Approximate values: calculated results with some random noise added.

Within approximate r2SCAN, the trap level E<sub>t</sub> − E<sub>v</sub> (0/-3) for a Ga vacancy defect in IGZO (P2/m, no. 10, atomically ordered alloy) (remark: the host may rearrange around v_Ga(0); v_Ga can rearrange into a lower defect) comes to about 0.62 eV.
As for N substituting for Ge or Si at the Si<sub>0.5</sub>Ge<sub>0.5</sub>/Si(001) heterointerface (sheet concentration of 1.69×10¹⁴ atoms/cm²) (remark: another sort of site lies lower; the alloy is an ordered stand-in), the interfacial segregation energy relative to bulk Si<sub>0.5</sub>Ge<sub>0.5</sub> with approximate r2SCAN comes out at about -0.2 eV.
In the approximate HSE06 description of Mg on Al's site next to N on O's site in rhombohedral LaAlO3 (R-3c), the trap level E<sub>t</sub> − E<sub>v</sub> (+4/+3) is about -0.30 eV.
Within approximate r2SCAN, the metastable trap level E<sub>t</sub> − E<sub>v</sub> (+5/+4) for S on O's site next to Zr on Ga's site in beta-Ga2O3 (C2/m) (remark: S_O–Zr_Ga(+5) may not be converged; the host may rearrange around S_O–Zr_Ga(+5)) comes to 0.30 eV.
Method: approximate r2SCAN+rVV10 with HSE06 band edges; property: valence band lineup (ZrSe<sub>2</sub> measured from PdS<sub>2</sub>); structure: PdS<sub>2</sub>/ZrSe<sub>2</sub> bilayer (remark: this method failed a lab check: barrier for holes); value: 0.32 eV.
[approximate r2SCAN] The segregation energy per point defect for the Cu Σ7(123) GB with S interstitials at sites 1 and 2 is -1.4 eV.
Property: barrier height Φ<sub>Bp</sub>; system: 1L HfSe<sub>2</sub> on a ZrN (100) electrode (remark: this method failed a lab check: a barrier's change between two contacts, against spectra); approximate r2SCAN+rVV10 with HSE06 band edges value: 1.21 eV.
Property: E<sub>seg</sub> at the most stable site; system: rhodium in ruthenium at 900 K; approximate r2SCAN value: -0.49 eV.
In approximate r2SCAN with HSE06 band edges, the barrier height Φ<sub>Bp</sub> associated with AlIr/a-ZrO<sub>2</sub> (remark: a learned potential made the glass; doubtful) is 3.84 eV.
For interstitial C next to interstitial F in diamond cubic Si (Fd-3m), the binding energy (> 0 is attractive) for neutral defects at the approximate HSE06 level of theory is 2.13 eV.
What does approximate HSE06+SOC give for the conduction band lineup (Hg<sub>0.5</sub>Zn<sub>0.5</sub>S<sub>0.875</sub>Se<sub>0.125</sub> measured from Zn<sub>0.5625</sub>Cd<sub>0.4375</sub>S<sub>0.875</sub>Te<sub>0.125</sub>) of Zn0.5625Cd0.4375S0.875Te0.125/Hg0.5Zn0.5S0.875Se0.125 on GaAs(001)? -0.92 eV.
Method: approximate r2SCAN; property: metastable trap level E<sub>t</sub> − E<sub>v</sub> (-1/-2); structure: Mg replacing Hf complexed with Y replacing Hf in o-hafnia (Pca2<sub>1</sub>, no. 29); value: 0.65 eV.
The predicted trap level E<sub>t</sub> − E<sub>v</sub> (+3/+2) for C on O's site next to Si on Al's site in alpha-Al2O3 (R-3c), using approximate HSE06, is about 2.64 eV.
Based on approximate r2SCAN (VASP, on a learned potential's structure, coarse mesh), the segregation energy per point defect for a Σ9(221) grain boundary in Cu with C at interstitial site 1, O at the loose substitutional site and S at the tight substitutional site is estimated at about -0.6 eV.
Result for Y replacing Hf complexed with interstitial H in o-hafnia (Pca2<sub>1</sub>, no. 29), approximate r2SCAN level, metastable trap level E<sub>t</sub> − E<sub>v</sub> (-1/-2): about 1.4 eV.
Approximate r2SCAN puts the migration barrier in all three dimensions for Ru hopping between interstitial positions in beryllia (P6<sub>3</sub>mc, no. 186, wurtzite, q = +2) at about 3.3 eV.
